Machine-learning estimates, not calculations

crystal & system & theory & binding energy (positive if they attract) (Ge_B(+1) + La_B(0) → Ge_B–La_B(+1)) [eV] \\
\hline
zinc-blende BN & La-on-B substitution and Ge at a site normally held by B side by side & ML-predicted HSE06 & -0.1 \\